Surrogate-model predictions

We ran ML-predicted r2SCAN+rVV10 on the interface between Pd(111) and Ta-terminated TaN(10−12) (tungsten carbide structure) (remark: this method has passed no lab check, and failed one on pairs that react) and found that its work of separation is 4.9 J/m².
We ran ML-predicted r2SCAN+rVV10 on CaF2(110) on top of InGaSb2(100) [zincblende (110)] and found that its work of separation is 0.3 J/m².
We ran ML-predicted r2SCAN+rVV10 on MoN(10-10) on top of TbN(100) (remark: this method failed a lab check: work of separation) and found that its work of separation is 2.3 J/m².
We ran ML-predicted r2SCAN+rVV10 on NiGe(001) on top of SrHg(100) and found that its work of separation is 2 J/m².
When Ag(100) on top of TlInTe2(110) is calculated with ML-predicted r2SCAN+rVV10 (remark: this method failed a lab check: work of separation), the work of separation is 1.1 J/m².
We ran ML-predicted r2SCAN+rVV10 on Fm-3m Pd(110) on Pm-3m YbIn(111) and found that its work of separation is 3.7 J/m².
We ran ML-predicted r2SCAN+rVV10 on AuSn(10-11) on top of MoSi2(110) and found that its work of separation is 2 J/m².
When Tm(10-10) on top of NiAs(10-11) is calculated with ML-predicted r2SCAN+rVV10, the work of separation is 3.7 J/m².
We ran ML-predicted r2SCAN+rVV10 on ZrW2(100) on top of CaWO4(001) (remark: this method failed a lab check: work of separation) and found that its work of separation is 2 J/m².
We ran ML-predicted r2SCAN+rVV10 on Cmmm BiTi8O7(010) on Cmcm HfSi2(021) and found that its work of separation is 1.7 J/m².
When PdHg(101) on top of Nb3Ge(100) is calculated with ML-predicted r2SCAN+rVV10, the work of separation is 2.8 J/m².
When Fe3O4(111) on top of Ti3Al(0001) is calculated with ML-predicted r2SCAN+rVV10, the work of separation is 3.6 J/m².
When the interface between Y(0001) and BaO(110) (rock salt structure) is calculated with ML-predicted r2SCAN+rVV10 (remark: this method failed a lab check: a work of adhesion's change between two substrates), the work of separation is 1.5 J/m².
We ran ML-predicted r2SCAN+rVV10 on RuB2(110) on top of Bi2TeO5(100) (remark: this method failed a lab check: work of separation) and found that its work of separation is 1.4 J/m².
We ran ML-predicted r2SCAN+rVV10 on Fd-3m ZrMo2(100) on Pm-3m NdZn(100) and found that its work of separation is 3.8 J/m².
When Ta2N(0001) on top of LaPt2(111) is calculated with ML-predicted r2SCAN+rVV10, the work of separation is 3.8 J/m².